# Machine-learning estimates for possibly hypothetical materials (not simulated directly)

With ML-r²SCAN, we obtain for Cu1 H4 Na3 (Pmn21) a predicted band gap including spin-orbit coupling of 2.51 eV. With ML-r²SCAN, we obtain for As5 Ge4 Hf2 Nb4 Ni1 (Pmmn) a modulus of elasticity in tension of 231 GPa. With ML-r²SCAN with HSE06 band edges, we obtain for interstitial H in Ag2BeGeS4 (I-4) (in the growth that favours it most) (remark: further charges may be stable) a formation energy at the VBM for charge state -1 of 3.69 eV. With ML-r²SCAN shifted to the HSE06 gap, we obtain for Sr3Mg9V2Te13O42 (P-1) an Abbe coefficient of 28.0.